Predictions of a model fitted to DFT for possibly hypothetical materials.

compound & symmetry & system & functional & remark & result \\
\hline
PbHf0.5Sn0.5O3/KTa0.5Sb0.5O3 on KTaO3(001) & - & - & an ML model of a dielectric-dependent hybrid with spin–orbit coupling & this method failed a lab check & conduction band step from PbHf₀.₅Sn₀.₅O₃ to KTa₀.₅Sb₀.₅O₃ 0.65 eV \\
Pb(001) in contact with TiO2-ended cubic perovskite-structured SrTiO₃(001) & - & - & ML-r2SCAN+rVV10 with HSE06 band edges & - & n-type SBH 0.30 eV \\
SrMnWO₆(101̄) & P1̄ & - & ML-r2SCAN+U & - & surface energy γ 0.79 J/m2 \\
Ba₅Sb₄ & Cmce & Mn incorporated on the Sb sublattice (Mn_Sb) & ML-HSE & further charges may be stable & (+1/0) level relative to the valence band maximum 0.14 eV \\
YBi₂S₄Te & P4/mmm & - & ML-r²SCAN & - & plasma frequency 3.10 eV \\
TiSnS₄(101̄) & P2/m & - & ML-RPBE & - & RPBE ΔE_ads(*N) 1.57 eV \\
NaLaNi & Cmcm & - & ML-r²SCAN & - & G-modulus 8.7 GPa \\
Ag₄AuIn(111) & C2/m & - & ML-r²SCAN & - & WF 4.36 eV \\